Approximate values from a learned model for real and hypothetical materials (not simulated directly).

compound; space group; case; functional; result
Ga2SiO5; P21/c; (102) surface, from the bulk band edges; ML-HSE; conduction band minimum below the vacuum level 3.97 eV
CuHgTeBr; Pmma; interstitial H; ML-r²SCAN, against HSE06's band edges; energy separation between the deepest defect level and the nearest band edge 0.74 eV